Estimates for ideal, clean interfaces

tetragonal copper dialuminide (101)/orthorhombic indium monosulfide (010) | ML-predicted r2SCAN+rVV10 (remark: this method failed a lab check: work of separation) | work of separation 1.49 J/m²
cubic TmAu(100)/orthorhombic scandium aluminate (100) | ML-predicted r2SCAN+rVV10 (remark: this method failed a lab check: work of separation) | work of separation 2.01 J/m²
Pm-3m FeRh(110) on Fm-3m SnF3(100) | ML-predicted r2SCAN+rVV10 (remark: this method failed a lab check: work of separation) | work of separation 0.6 J/m²
cubic zirconium carbide (100)/cubic LaPd₃(110) | ML-predicted r2SCAN+rVV10 | work of separation 2.58 J/m²
L12-ordered CuAu₃(100)/cubic hafnium nitride (100) | ML-predicted r2SCAN+rVV10 | work of separation 2.52 J/m²
spinel magnesium scandium sulfide (100)/tetragonal calcium peroxide (001) | ML-predicted r2SCAN+rVV10 | work of separation 0.41 J/m²
C49 hafnium digermanide (001)/cubic lutetium monosulfide (100) | ML-predicted r2SCAN+rVV10 | work of separation 1.73 J/m²
antifluorite sodium telluride (110)/tetragonal copper zinc germanium sulfide (110) | ML-predicted r2SCAN+rVV10 | work of separation 0.66 J/m²